Neural-network predictions for known or invented materials:

With ML-r2SCAN+SOC, we obtain for C6H6ClCuNO3 (No. 2) a k-linear spin-splitting coefficient of the valence band of 0.0000 eV Å.

With ML-r2SCAN+SOC, we obtain for Na3Hg2ZnF9 (P-3m1) a k-linear spin-splitting coefficient of the valence band of 0.0000 eV Å.